Estimates for ideal, clean interfaces

| Crystal | Functional | Remark | Work of separation [J/m²] |
|---|---|---|---|
| SrCl2(111) grown on PbS(110) | ML-estimated r²SCAN+rVV10 | - | 0.3 |
| Ga(010) on top of C49-type TiSi2(111) | ML-estimated r²SCAN+rVV10 | this method has passed no lab check, and failed one on pairs that react | 1.79 |
| Ag(111) on top of NbC(110) | ML-estimated r²SCAN+rVV10 | this method has passed no lab check, and failed one on pairs that react | 2.62 |
| Nb3Au(100) grown on TaSb2(20-1) | ML-estimated r²SCAN+rVV10 | - | 2.66 |
| ErMg(111) grown on YRh2(111) | ML-estimated r²SCAN+rVV10 | - | 3.76 |
| Fm-3m NbC(100) on P63/mmc Tm(10-10) | ML-estimated r²SCAN+rVV10 | - | 2.76 |
| WSi2(110) grown on tetragonal YSi2(103) | ML-estimated r²SCAN+rVV10 | - | 2.41 |
| YIr2(110) grown on Nb5Te4(100) | ML-estimated r²SCAN+rVV10 | - | 1.58 |
| Hf(0001) grown on B2O3(01-11) | ML-estimated r²SCAN+rVV10 | this method failed a lab check: work of separation | 1.2 |
| NdCd(110) grown on YIr2(100) | ML-estimated r²SCAN+rVV10 | - | 3.06 |
| LaRh(010) grown on Xe(110) | ML-estimated r²SCAN+rVV10 | this method failed a lab check: work of separation | 0.16 |
| Fm-3m Fe3Al(100) on I4/mmm MoSi2(101) | ML-estimated r²SCAN+rVV10 | - | 4.21 |